Crystal, Theory, Remark, Metal gate effective work function [eV]
largely disordered IrSc in contact with amorphous Al2O3, ML-r²SCAN, a learned potential made the glass; this method failed a lab check, 3.66